Output of a DFT surrogate for materials that may not exist (not calculations):

Compound, Space group, Case, Theory, Remark, Result
Ca2LaNbO6, "R3, No. 146", "vanadium substituting for La, in the growth that favours it most", ML-r²SCAN with HSE06 band edges, further charges may be stable, defect formation energy at mid-gap 0.5 eV
a-C39H38Si23 (mass density 1.553 g cm⁻³), -, -, ML-r²SCAN+rVV10, a learned potential made the glass, ΔEf 0.1 eV per atom
K3FeSiO4(CO3), P21/m, -, ML-r²SCAN+U, -, CBM effective mass 23 m0
GaVO4, "P-6m2, No. 187", -, ML-r²SCAN+rVV10, -, K0 106 GPa